Approximate values from a learned model for materials that may not exist (not simulated directly):

crystal	symmetry	case	functional	remark	ε(0/-) − Ev [eV]
potassium protactinium sulfide KPaS₃	Fd3̄m, cubic	Br substituting for S (Br_{S})	ML-r²SCAN+rVV10 with HSE06 band edges	further charges may be stable	2.49
SnCu₂GeSe₂S₂	C2, monoclinic	vacancy on the S sublattice (V_{S})	ML-DD-RSH-CAM	further charges may be stable	1.00
BaMg₃Hf₄O₁₂	P2, monoclinic	Si substituting for O (Si_{O})	ML-r²SCAN with HSE06 band edges	further charges may be stable	3.85
intermetallic BaMg₂Bi₂	P3̄m1, trigonal	Pb substituting for Bi (Pb_{Bi})	ML-HSE06 hybrid DFT	further charges may be stable	0.08
AlSr₂BaO₄F	I4/mcm, tetragonal	K substituting for Ba (K_{Ba})	ML-r²SCAN with HSE06 band edges	further charges may be stable	1.07
Bi₂Se₃ (bismuth(III) selenide)	R3̄m, rhombohedral	C substituting for Bi (C_{Bi})	ML-HSE06 hybrid DFT	further charges may be stable	0.23
calcium aluminum phosphide Ca₃Al₂P₄	C2/c, monoclinic	vacancy on the P sublattice (V_{P})	ML-HSE06 hybrid DFT	further charges may be stable	1.69
calcium molybdenum oxide CaMo₂O₇	P2₁, monoclinic	antisite Mo on the Ca sublattice (Mo_{Ca})	ML-HSE06 hybrid DFT	further charges may be stable	4.77
KNdSe2	R-3m	N on Se's site	ML-HSE06 hybrid DFT	further charges may be stable; 4f levels left out	0.58
ordered Cd₀.₅Zn₀.₅Te	P4̄m2, tetragonal	N substituting for Te (N_{Te})	ML-r²SCAN+rVV10 with HSE06 band edges	further charges may be stable	0.04
Sr₄B₂O₇	P2₁/c, monoclinic	vacancy on the B sublattice (V_{B})	ML-r²SCAN with HSE06 band edges	further charges may be stable	2.27
BiVO₄ (BVO)	I4₁/amd, tetragonal	Rh substituting for vanadium (Rh_{V})	ML-r²SCAN with HSE06 band edges	further charges may be stable	1.62
barium iridium oxide Ba₃Ir₂O₉	R3̄c, rhombohedral	vanadium substituting for Ir	ML-DD-RSH-CAM	further charges may be stable	2.43
C₁₀H₂₀N₄O₄S	P1̄, triclinic	B substituting for O (B_{O})	ML-HSE06 hybrid DFT	further charges may be stable	3.03
cadmium mercury sulfide Cd₂HgS₃	Fdd2, orthorhombic	Li substituting for Cd (Li_{Cd})	ML-r²SCAN with HSE06 band edges	further charges may be stable	0.09
SiC₂O₆	P2₁/c, monoclinic	vacancy on the O sublattice (V_{O})	ML-DD-RSH-CAM	further charges may be stable	8.60
Pr₃SbSe₃	C2, monoclinic	vacancy on the Sb sublattice (V_{Sb})	ML-HSE06 hybrid DFT	further charges may be stable; 4f levels left out	1.08
barytocalcite barium calcium carbonate	-	Pd substituting for Ca (Pd_{Ca})	ML-DD-RSH-CAM	further charges may be stable	5.46
BaY₂O₄ (barium yttrium oxide)	P2₁/m, monoclinic	Ca substituting for Y (Ca_{Y})	ML-r²SCAN with HSE06 band edges	further charges may be stable	0.96
Cd₂Zn₈Se₅O₅	P1̄, triclinic	antisite Cd on the Zn sublattice (Cd_{Zn})	ML-HSE06 hybrid DFT	further charges may be stable	2.22
PtZnTeO₆	P3̄1c, trigonal	Ag substituting for O (Ag_{O})	ML-DD-RSH-CAM	further charges may be stable	3.51
CdMgSi₂P₄	I4̄, tetragonal	Ga substituting for P (Ga_{P})	ML-DD-RSH-CAM	further charges may be stable	1.38
SiO₂ (silica)	Cc, monoclinic	N substituting for O (N_{O})	ML-HSE06 hybrid DFT	further charges may be stable	3.69
Ag2BeSnS4	I-4	Sb on Sn's site	ML-HSE06 hybrid DFT	further charges may be stable	1.64